Machine-learning estimates (not simulated directly):

Li4Cu3MoO8 (space group R-3m) by ML-r²SCAN shifted to the HSE06 gap => onset of direct absorption at 1 per μm 2.79 eV
KCd(HSO3)2Cl (space group P2/c) by ML-r²SCAN shifted to the HSE06 gap => onset of direct absorption at 1 per μm 6.17 eV
KSr2Cl5 (space group P21/c) by ML-r²SCAN shifted to the HSE06 gap + spin-orbit coupling => onset of direct absorption at 1 per μm 6.68 eV
TlCl5 (space group P-1) by ML-r²SCAN+rVV10 shifted to the HSE06 gap => onset of direct absorption at 1 per μm 3.23 eV